# Output of a DFT surrogate for materials that may not exist (not first-principles results)

ML-r²SCAN run on WMgAs2 [P63/mmc] finished: incompressibility = 112 GPa
ML-r²SCAN+rVV10 run on MgZnSe2 [P-4m2], Mg and Zn on each other's sites, charge: 0 finished: close anti-site pair energy = -0.1 eV